# Neural-network predictions for materials that may not exist (not first-principles results)

- TeSe (space group P4_2/m), antimony incorporated on the selenium sublattice (SbSe): ML-HSE06 hybrid DFT (remark: further charges may be stable) transition level above valence band (0/-1) 0.38 eV
- C10H9AuBrNS (space group P-1): ML-r2SCAN+rVV10 hole mass 5.2 m_e